Machine-learning estimates, not calculations

At the ML-r2SCAN+rVV10 level, ZnSe(100) (F-43m) on top of CaCd₂Sb₂(0001) (P-3m1) shows a work of separation of 0.67 J/m2.

At the ML-r2SCAN+rVV10 level, P-31m InSiTe3(0001) on P-3m1 MgCl2(0001) shows a work of separation of 0.17 J/m2.

At the ML-r2SCAN+rVV10 level, TaO₂(110) (P4₂/mnm) on top of Ba₂ZnAs₂(010) (Ibam) (remark: this method failed a lab check: work of separation) shows a work of separation of 0.91 J/m2.

At the ML-r2SCAN+rVV10 level, PaN(100) (Fm-3m) on top of Hf₂S(0001) (P6₃/mmc) shows a work of separation of 2.72 J/m2.

According to ML-r2SCAN+rVV10, the Be(0001)/fluorite-structured CoSi₂(111) interface (remark: this method has passed no lab check, and failed one on pairs that react) has a work of separation of 2.55 J/m2.

At the ML-r2SCAN+rVV10 level, the Al₃Sc(111)/Al₂O₃(100) (β-gallia type) interface (remark: this method failed a lab check: a work of adhesion's change between two substrates) shows a work of separation of 0.45 J/m2.

According to ML-r2SCAN+rVV10, Ti₂GaN(0001) (P6₃/mmc) on top of Co₂MnSi(111) (Fm-3m) has a work of separation of 4.89 J/m2.

According to ML-r2SCAN+rVV10, Cmcm MgTi2O5(001) on Fm-3m Mg2Sn(110) has a work of separation of 1.36 J/m2.